Properties predicted by machine learning for materials that may not exist (not simulated directly).

| formula | symmetry | case | functional | remark | result |
|---|---|---|---|---|---|
| glassy GaSiTe (atomic ratio Ga:Si:Te = 9:6:85) | - | - | ML-r²SCAN+D3 | a learned potential made the glass | predicted energy gap excluding band tails 0.9 eV |
| CaVO3 | P21/m | (211) surface, from the bulk band edges | ML-r²SCAN+U | - | valence band maximum below the vacuum level 4.8 eV |